Estimated by a model fitted to DFT

Compound; Space group; System; Method; Migration barrier [eV]
NiSi2; Fm-3m; H migration by the interstitial mechanism, fluorite-type; ML-predicted r2SCAN; 0.5
zirconium oxide; P21/c, monoclinic; niobium hopping between interstitial positions, monoclinic, 2+ charge state; ML-r2SCAN; 2.6
magnesium monoxide; -; oxygen-vacancy-assisted migration of oxygen-site bromine, 1+ charge state; surrogate r2SCAN; 4.67
metallic rhodium; -; rhodium-vacancy-assisted migration of rhodium-site germanium; ML-estimated r2SCAN; 1.51
titanium(IV) carbide; Fm-3m, cubic; carbon-vacancy-assisted migration of carbon-site oxygen, rock-salt; ML-r2SCAN; 3.59
carborundum; P63mc, hexagonal; nickel hopping between interstitial positions, 4H, 1+ charge state; estimated r2SCAN; 1.59
cobalt disilicide; Fm-3m, cubic; silicon-vacancy-assisted migration of silicon-site palladium, fluorite-type; ML-r2SCAN; 1.79